Values estimated by a neural network for materials that may not exist.

We ran ML-r2SCAN on glassy (Al2O3)0.397(SiO2)0.413(Y2O3)0.19 (remark: a learned potential made the glass) and found that its E_form is -3.25 eV per atom.

We ran ML-r2SCAN on the (010) surface plane of Al2AuCo3MgY (C2, no. 5) and found that its surface energy γ is 1.60 J/m2.